Surrogate-model predictions

{"compound": "I-42m V3S(110) on R-3 SbI3(0001)", "method": "estimated r2SCAN+rVV10", "remark": "this method failed a lab check: work of separation", "work of separation [J m⁻²]": 0.95}
{"compound": "ScGe2(021)/CrB4(100) interface", "method": "estimated r2SCAN+rVV10", "work of separation [J m⁻²]": 3.58}
{"compound": "ZrMo2(110)/YIr2(110) interface", "method": "estimated r2SCAN+rVV10", "work of separation [J m⁻²]": 6.07}
{"compound": "YbSi2(11-21)/Ru(10-11) interface", "method": "estimated r2SCAN+rVV10", "work of separation [J m⁻²]": 4.54}